Approximate values: calculated results with some random noise added.

At the approximate HSE06 (VASP, unrelaxed) level, the E_seg relative to the bulk for P for Ge in plane 1 (site 7, with 3 Ti, 1 Ge and 2 Si as neighbours) at a contact of amorphous Ti0.50(Si,Ge)0.50 on Si0.5Ge0.5, wide sample 2 is -1.09 eV.
For a system consisting of Si-site P at the junction of amorphous Pt0.50Si0.50 with Si (sample no. 2, layer 1, site no. 3, local environment: 2 Pt, 2 Si), the approximate HSE06 + spin-orbit coupling E_seg relative to the bulk is -1.26 eV.
Turning to Si-site Ga at the junction of amorphous Ti0.50Si0.50 with Si (sample no. 15, layer 1, site no. 3, local environment: 2 Ti, 3 Si), the approximate r²SCAN (Ansatz, on VASP's structure, k points: 4) E_seg relative to the bulk amounts to about -1.20 eV.
Q: What is the approximate r²SCAN (VASP, relaxed, k points: 4) E_seg relative to the bulk for the S-for-Si substitution in layer 4 of a-Ti0.33(Si,Ge)0.67/Si0.5Ge0.5 interface sample 4 (site 1, NN: 1 Ge + 3 Si)? A: about -0.44 eV.
Approximate r²SCAN (VASP, relaxed) | Ga for Si in the film (site 7, with 7 Ti and 1 Si as neighbours) at a contact of amorphous Ti0.50Si0.50 on Si, sample 15 | E_seg relative to the bulk | about -0.8 eV
The approximate HSE06 + spin-orbit coupling value of the E_seg relative to the bulk for Sb for Si in plane 4 (site 2, with 4 Si as neighbours) at a contact of amorphous Pt0.50Si0.50 on Si, sample 1 is about -0.8 eV.
Next is substitutional S at the Ge site with 5 Ti and 1 Ge neighbours (site 15) on the amorphous side of the a-Ti0.50(Si,Ge)0.50/Si0.5Ge0.5 interface (wide sample 7), where approximate HSE06 + spin-orbit coupling puts the E_seg relative to the bulk at -3.1 eV.
Turning to a-Ti0.33Si0.67/Si (contact sample 2, dopant: In_Si, plane 3, site 4, NN: 4 Si), the approximate r²SCAN (VASP, relaxed, k points: 4, spin orbit: False) E_seg relative to the bulk amounts to about -0.81 eV.
The approximate r²SCAN (VASP, unrelaxed, k points: 2) result for the E_seg relative to the bulk of P for Si in plane 1 (site 3, with 4 Ti and 2 Si as neighbours) at a contact of amorphous Ti0.50(Si,Ge)0.50 on Si0.5Ge0.5, sample 6 is about -1.63 eV.
Question: For the Sb dopant occupying the Ge position at site 3, next to 2 Ti and 3 Ge, within amorphous Ti0.33(Si,Ge)0.67 in contact with Si0.5Ge0.5 (sample 1), what is the E_seg relative to the bulk in approximate r²SCAN (VASP, relaxed)? Answer: -1.0 eV.
The approximate r²SCAN (VASP, relaxed) functional places the E_seg relative to the bulk for the Se-for-Si substitution on the amorphous side of the Ti0.50(Si,Ge)0.50/Si0.5Ge0.5 junction (sample 22, site 2, local environment: 5 Ti, 2 Ge, 1 Si) at -2.53 eV.
The approximate r²SCAN (Ansatz, on VASP's structure) E_seg relative to the bulk for substitutional Se at the Ge site with 4 Ti and 2 Ge neighbours (site 12) on the amorphous side of the a-Ti0.50(Si,Ge)0.50/Si0.5Ge0.5 interface (wide sample 7) is -1.97 eV.
If approximate HSE06 + spin-orbit coupling is used for Ga-doped a-Ti0.62(Si,Ge)0.38/Si0.5Ge0.5 contact sample 3 (dopant on Si site 1, layer 3, neighbors: 4 Si), the resulting E_seg relative to the bulk is about -0.5 eV.
[approximate HSE06 + spin-orbit coupling] The E_seg relative to the bulk for Si-site As at the junction of amorphous Ti0.50Si0.50 with Si (sample no. 1, layer 1, site no. 4, local environment: 4 Ti, 3 Si) is -1.26 eV.
Property: E_seg relative to the bulk; system: Sb for Si in the film (site 1, with 4 Pt as neighbours) at a contact of amorphous Pt0.50Si0.50 on Si, sample 2; approximate r²SCAN (VASP, relaxed) value: -0.3 eV.
As for the Se-for-Si substitution in layer 2 of a-Ti0.33(Si,Ge)0.67/Si0.5Ge0.5 interface sample 4 (site 1, NN: 1 Ge + 3 Si), the E_seg relative to the bulk with approximate HSE06 + spin-orbit coupling comes out at -1.57 eV.
In approximate r²SCAN (VASP, unrelaxed), the E_seg relative to the bulk associated with the selenium atom replacing silicon at film site 6, with 7 titanium and 2 silicon neighbours, in wide sample 3 of an amorphous Ti0.50Si0.50 contact to silicon is -1.43 eV.
For a-Ti0.50Si0.50/Si (contact sample 1, dopant: B_Si, plane 4, site 1, NN: 4 Si), the E_seg relative to the bulk at the approximate r²SCAN (VASP, relaxed, k points: 4) level of theory is -0.75 eV.
